Values estimated by a neural network for known or invented materials

With ML-HSE06, we obtain for Rb₂TlRuBr₆ (Fm3̄m) an estimated bandgap of 1.6 eV.
Calculations on amorphous La32Hf27Si21Ti20 oxide with ML-r2SCAN+rVV10 (remark: a learned potential made the glass) yield an elastic modulus of 97 GPa.
With ML-r2SCAN with HSE06 band edges, we obtain for Zr substituting for Y in double perovskite Sr₂YTaO₆ (in the growth limit that most favours this defect) (remark: further charges may be stable) a formation energy with the Fermi level at midgap of -1.7 eV.
Calculations on amorphous Al78La18Sr4 oxide with ML-r2SCAN+rVV10 (remark: a learned potential made the glass) yield a mass density of 3.9 g/cm³.
With ML-r2SCAN with hybrid band edges, we obtain for amorphous Si0.9Ca0.1O1.9 on Si (remark: a learned potential made the glass; this method failed a lab check) a band offset CBM(Si₀.₉Ca₀.₁O₁.₉) − CBM(Si) of 2.8 eV.
Calculations on K₃Ce₃MgSe₈ (R3̄m) with ML-r2SCAN+rVV10 yield an estimated bandgap of 0.0 eV.
Calculations on Mg₂Zn₂Ga₂SnN₆ (P1̄) with ML-HSE06 yield an estimated bandgap of 1.9 eV.
Calculations on Hf₄Ge₆SiTe (Imm2) with ML-r2SCAN+rVV10 yield an E_form of -0.6 eV per atom.
With ML-r2SCAN+rVV10, we obtain for Na₂InAlTe₄ (I4̄) an estimated bandgap of 2.2 eV.
With ML-r2SCAN, we obtain for Y₉ScSi₃S₂₁ (R3) an estimated bandgap of 2.5 eV.
Calculations on a dilute Ga solute in Mo (Im-3m) with ML-r2SCAN yield a heat of solution with respect to the pure elemental solute of -0.2 eV.
With ML-r2SCAN+rVV10, we obtain for C₁₂H₁₀MnAs₂O₆ (C2/c) a shear modulus μ of 8 GPa.